Estimates, from a fitted model

ML-estimated lattice thermal conductivity [W/(m K)]
Bi2Zn2Yb is 2.15
B2SnBr0.01I0.99 is 9.6
Ge0.99Ti0.018Cr0.002Te is 1.70
Ca0.98Fe3.8Os0.2Sb12.08 is 1.53
In0.12Al0.88P (F-43m) is 24.5
Ta1.3Fe0.7P is 10.6
Cu2SrTe2 is 1.03
Cr2VS4 is 5.6
ZnRb6Te4 is 0.499
LaCr3BaO7 is 4.88
Sn3Zr5Ge is 5.1
ZrGeRu2 is 8.4
Ga2Sr5Sb6 is 0.96
Bi0.6Nd0.85Ru4Sb11.4 (#204) is 1.50
BiRhZr is 9.5
Pt0.99Ir0.01Bi2 is 2.31
Hf5Si2P2 (#64) is 10.1
AsBi4Te7 is 0.79
Ta0.05Pb0.95Se is 1.43
In2Ca5As6 is 1.46
TeBi2Ru (Im-3) is 1.37
CuIn0.92Ga0.08Te2 is 3.91
MgAsAu is 1.54
PbZn4S7 is 2.71
SrSb2Ge (#204) is 1.35
Sm0.12Zr1.88Sb (#139) is 3.36
Ca2Mg0.03As3Zn1.97 is 1.82
In4AsN3 (#38) is 20.4
AlK6Sb3 is 0.487
Ca5B2Sb6 is 1.58
MgSn0.95Ge0.05Sb2 is 4.12
GdSeI is 1.60